Properties predicted by machine learning for possibly hypothetical materials (not calculations).

compound, method, remark, work of separation [J/m²]
two-layer Bi2Te2Se, ML-r2SCAN+rVV10, this method failed a lab check, 0.294
two-layer BaBi2Se4, ML-r2SCAN+rVV10, this method failed a lab check, 0.295
bilayer Ta2S5, ML-r2SCAN+rVV10, this method failed a lab check, 0.303
two-layer MnSe3, ML-r2SCAN+rVV10, this method failed a lab check, 0.368
two-layer CuS2Cl, ML-r2SCAN+rVV10, this method failed a lab check, 0.273
two-layer TaTe4Cl, ML-r2SCAN+rVV10, this method failed a lab check, 0.308
bilayer Ta2PtS6, ML-r2SCAN+rVV10, this method failed a lab check, 0.342
two-layer LiVBr6, ML-r2SCAN+rVV10, this method failed a lab check, 0.246
two-layer VRhTe4, ML-r2SCAN+rVV10, this method failed a lab check, 0.417
two-layer BiS2O5(OH), ML-r2SCAN+rVV10, this method failed a lab check, 0.319
two-layer BiCu2Te4, ML-r2SCAN+rVV10, this method failed a lab check, 0.445
bilayer FeBr2, ML-r2SCAN+rVV10, this method failed a lab check, 0.214
two-layer CrSbTe4, ML-r2SCAN+rVV10, this method failed a lab check, 0.364
two-layer RhBr3, ML-r2SCAN+rVV10, this method failed a lab check, 0.227
two-layer TaI2, ML-r2SCAN+rVV10, this method failed a lab check, 0.255
two-layer ZrPS3, ML-r2SCAN+rVV10, this method failed a lab check, 0.258
two-layer CuBr2O6, ML-r2SCAN+rVV10, this method failed a lab check, 0.472
two-layer WS2, ML-r2SCAN+rVV10, this method failed a lab check, 0.344
two-layer TlGeTe3, ML-r2SCAN+rVV10, this method failed a lab check, 0.318
two-layer PtTeSe, ML-r2SCAN+rVV10, this method failed a lab check, 0.387
two-layer Nb2AgS4, ML-r2SCAN+rVV10, this method failed a lab check, 0.406
two-layer NbTe4I, ML-r2SCAN+rVV10, this method failed a lab check, 0.284
two-layer CsHg5Cl11, ML-r2SCAN+rVV10, this method failed a lab check, 0.375
two-layer PtI2, ML-r2SCAN+rVV10, this method failed a lab check, 0.313
bilayer Ta3IrAs8, ML-r2SCAN+rVV10, this method failed a lab check, 0.419
two-layer BaPCl3, ML-r2SCAN+rVV10, this method failed a lab check, 0.225
bilayer SrCl2O4, ML-r2SCAN+rVV10, this method failed a lab check, 0.317
bilayer As2S3 (group 2), ML-r2SCAN+rVV10, this method failed a lab check, 0.261
two-layer AgBi2S4, ML-r2SCAN+rVV10, this method failed a lab check, 0.414
two-layer V2PTe2, ML-r2SCAN+rVV10, this method failed a lab check, 0.363
two-layer HfCl2, ML-r2SCAN+rVV10, this method failed a lab check, 0.256
two-layer Li2WS4, ML-r2SCAN+rVV10, this method failed a lab check, 0.179